crystal  space group  system  functional  remark  E(0/+1) - E_VBM [eV]
bismuth manganese protactinium oxide BiMnPa2O8  I-4, #82  Vac_{Pa}  ML-HSE06  further charges may be stable  0.54
LiGaTe2  I-42d  V on Ga's site  ML-r2SCAN+rVV10 with HSE06 band edges  further charges may be stable  0.22
Ta2Rh2AlSb  I-42d  Al vacancy  ML-HSE06  further charges may be stable  0.60
RaHfAsPO8  Pmm2, #25  Cu_{i}  ML-DD-RSH-CAM  further charges may be stable  6.28
dimagnesium germanide  Fm-3m, #225  Mg_{i}  ML-HSE06  further charges may be stable  0.48
indium chromium oxide In2Cr3O12  R-3, #148  Mn_{In}  ML-DD-RSH-CAM  further charges may be stable  1.62
lanthanum gallium oxide LaGa3O6  P2_1/c, #14  O_{i}  ML-r2SCAN with HSE06 band edges  further charges may be stable  1.26
Ba5Ga6O14  P21/c  Ga on Ba's site  ML-DD-RSH-CAM  further charges may be stable  4.04
Si3As2S3  C2, #5  S_{As}  ML-HSE06  further charges may be stable  1.83
barium magnesium bismuth fluoride BaMgBiF  P4/nmm, #129  Nd_{Ba}  ML-r2SCAN+rVV10 with HSE06 band edges  further charges may be stable; 4f levels left out  1.42
cadmium selenide CdSe2  I4_122, #98  F_{Se}  ML-r2SCAN+rVV10 with HSE06 band edges  further charges may be stable  0.73
LiZnAsO4  Imma, #74  P_{As}  ML-HSE06  further charges may be stable  0.46